Machine-learning estimates, not calculations

Calculations on Y2BiO2(103) [I4/mmm] grown on TiW(111) [Fd-3m] [bcc (111)] with ML-predicted r²SCAN+rVV10 yield a work of interfacial separation of 2.11 J/m^2.

Calculations on Fm-3m LaMg3(100) on P4/nmm Ba2OTe(001) with ML-predicted r²SCAN+rVV10 (remark: this method failed a lab check: work of separation) yield a work of interfacial separation of 0.76 J/m^2.

With ML-predicted r²SCAN+rVV10, we obtain for Pd13Te3(111) [Fd-3m] grown on TbHg(111) [Pm-3m] a work of interfacial separation of 3.75 J/m^2.

With ML-predicted r²SCAN+rVV10, we obtain for LaRu2(110) [Fd-3m] grown on Cu2SnS3(010) [Cc] (remark: this method failed a lab check: work of separation) a work of interfacial separation of 2.61 J/m^2.

With ML-predicted r²SCAN+rVV10, we obtain for TiRe(100) [Pm-3m] grown on C(100) [Fd-3m] (remark: this method failed a lab check: work of separation) a work of interfacial separation of 4.33 J/m^2.

Calculations on Pt(111) [Fm-3m] grown on Ho(10-11) [P6_3/mmc] with ML-predicted r²SCAN+rVV10 yield a work of interfacial separation of 5 J/m^2.

With ML-predicted r²SCAN+rVV10, we obtain for Pb(110) [Fm-3m] grown on Sr4P2O(101) [I4/mmm] (remark: this method failed a lab check: work of separation) a work of interfacial separation of 0.92 J/m^2.

With ML-predicted r²SCAN+rVV10, we obtain for Fm-3m HoS(100) on I4122 CdAs2(100) (remark: this method failed a lab check: work of separation) a work of interfacial separation of 1.05 J/m^2.

Calculations on Ru5Si3(110) [Pbam] grown on CeO2(110) [Fm-3m] with ML-predicted r²SCAN+rVV10 (remark: this method failed a lab check: work of separation) yield a work of interfacial separation of 2.6 J/m^2.

Calculations on TmMg(100) [Pm-3m] grown on Bi2Te2S(0001) [R-3m] with ML-predicted r²SCAN+rVV10 (remark: this method failed a lab check: work of separation) yield a work of interfacial separation of 2.31 J/m^2.

Calculations on CuAu3(100) [Pm-3m] grown on CrB(111) [Cmcm] with ML-predicted r²SCAN+rVV10 yield a work of interfacial separation of 3.06 J/m^2.

With ML-predicted r²SCAN+rVV10, we obtain for Fm-3m Pd(111) on Fm-3m BaF2(111) (remark: this method failed a lab check: work of separation) a work of interfacial separation of 0.63 J/m^2.

Calculations on LaRu2(110) [Fd-3m] grown on Y2O3(110) [Ia-3] with ML-predicted r²SCAN+rVV10 (remark: this method failed a lab check: work of separation) yield a work of interfacial separation of 1.74 J/m^2.

With ML-predicted r²SCAN+rVV10, we obtain for CoSi(100) [P2_13] grown on Rb2PtCl6(100) [Fm-3m] (remark: this method failed a lab check: work of separation) a work of interfacial separation of 0.33 J/m^2.

Calculations on NdGa2(0001) [P6/mmm] grown on SiTe2(0001) [P-3m1] with ML-predicted r²SCAN+rVV10 yield a work of interfacial separation of 2.04 J/m^2.

With ML-predicted r²SCAN+rVV10, we obtain for HfMo2(111) [Fd-3m] grown on CaMg2Sb2(0001) [P-3m1] (remark: this method failed a lab check: work of separation) a work of interfacial separation of 2.44 J/m^2.